According to ML-r2SCAN, GaBeSiN₃ (space group Cc, #9) has an electron band mass of 0.39 m₀.
At the ML-r²SCAN+rVV10 level, Sr and Cu on each other's sites in SrCuBi (space group P63/mmc) (charge: 0) shows an energy cost of swapping two nearby atoms of 4.03 eV.